Provenance: each value below was estimated by a machine-learned model emulating the named method, and none was calculated or measured. Some random noise has been added.

Note on the Pd(111)/corundum-structured In2O3(11-20) stack with 3.3e14 atoms/cm² of S between the layers (remark: not checked against measurements): separation energy per unit area (after relaxation, impurity kept on the side that minimizes the energy) with estimated r²SCAN is 0.6 J/m^2.
Estimated HSE pairing energy for neutral defects (positive = bound) for Sr on Ge's site next to interstitial Li in diamond-cubic Ge (Fd-3m): 2.0 eV.
Estimated complex binding energy for neutral defects (energy released on pairing) for F on O's site next to Zr on Ce's site in ceria (CeO2) (Fm-3m) (estimated HSE): 1.1 eV.
Density functional theory with estimated r2SCAN+rVV10 puts the work of separation (relaxed, with the impurity staying on whichever surface gives the lower energy) for an interface holding 12.9 atoms of H per square nanometre between Rh(001) and 4H-structured SiC(10-10) (remark: this method failed its lab check) at 1.58 J/m^2.
We report the estimated r²SCAN film-substrate work of separation (including relaxation, with the impurity remaining on the surface where it is more stable) for the interface between Sn(100) and Mo-terminated Mo2B(001) containing 2.2 atoms of S per square nanometre (remark: not checked against measurements) as about 1.6 J/m^2.
Estimated HSE complex binding energy (energy cost of separating the pair) for neutral pair from neutral constituents for a defect pair of a substitutional Se impurity at the As site and a substitutional Te impurity at the As site in zinc-blende GaAs (F$\bar{4}$3m, no. 216): about 0.5 eV.
This section concerns a single W interstitial attached to the vacancy-dopant cluster SeV in Si, whose attachment energy (one extra neutral interstitial joining a neutral cluster, positive if bound) in estimated HSE is 3.1 eV.
Estimated HSE binding energy (positive if they attract) (between neutral defects) for the (Ga_Si–Cr_i) defect complex in zincblende Si0.5Ge0.5 (ordered alloy): 1.5 eV.
Estimated r²SCAN puts the bulk-to-interface segregation energy for the Ni interstitial at the buried interface of Nb3Rh (relaxed from COD 1538197)-covered Si(001) (remark: an idealized interface) at about -0.88 eV.
Modelling Cd(0001) in contact with LaOBr(001) across an interface containing Al at 1.7 atoms per nm² (remark: not checked against measurements) with estimated r²SCAN, one finds that the relaxed separation energy per unit area is 0.31 J/m^2.
What does estimated r²SCAN give for the best-site segregation energy of the Mo interstitial sitting between the V3Si film and the Ge(110) surface (remark: an idealized interface)? -3.8 eV.
In the estimated HSE description of a defect pair of silver incorporated on the silicon sublattice and boron incorporated on the silicon sublattice in zinc-blende Si₀.₅Ge₀.₅ (F4̄3m, chemically ordered alloy), the binding energy of the complex for neutral defects (> 0 is attractive) is 0.1 eV.
For the Hf adatom paired with Te occupying one Se site at nearest-neighbour distance in 1L WSe2, we find the estimated HSE neutral-pair binding energy to be 0.90 eV.
In the estimated r²SCAN description of an overlayer of Tl(0001) on B-terminated TaB2(0001) with a sheet density of 8.1e14 S atoms per cm² at the buried interface (remark: not checked against measurements), the relaxed work of separation (impurity left on the energetically preferred surface) is 0.34 J/m^2.
With the estimated r²SCAN functional, the relaxed work of separation (cost per unit area of detaching the film, with the impurity on the more favourable face) for the interface between Na(110) and TaN-terminated ε-TaN-structured TaN(0001) containing Cl at 10.7 atoms per nm² (remark: not checked against measurements) works out to about 1.2 J/m^2.
For the relaxed separation work for MgWO4(010) covered first with 7.3 atoms/nm² of F and then with Co(0001) (remark: this method failed a lab check: a work of adhesion's change between two substrates), the estimated r2SCAN+rVV10 value is 0.4 J/m^2.
For Ti(0001) on Bi2O3(-101) with a sheet density of 6.6e14 F atoms per cm² between them (remark: not checked against measurements), we find the estimated r²SCAN interfacial work of separation to be 3.3 J/m^2.
